| Formula | Method | Remark | Work of adhesion Wad for rigid separation [J/m^2] |
|---|---|---|---|
| Fe3Mg/amorphous ZrO2, with 2 O/nm² at the interface | ML-DFT (r2SCAN) | a learned potential made the glass | 3.0 |
| Ru3Cu/amorphous Al2O3 | ML-DFT (r2SCAN) | a learned potential made the glass | 1.5 |
| crystalline HfTaN2 on amorphous HfSiO4 with 4.5 O/nm² between them | ML-DFT (r2SCAN) | a learned potential made the glass | 3.6 |
| Sr3Ta/amorphous Al2O3 | ML-DFT (r2SCAN) | a learned potential made the glass | 2.6 |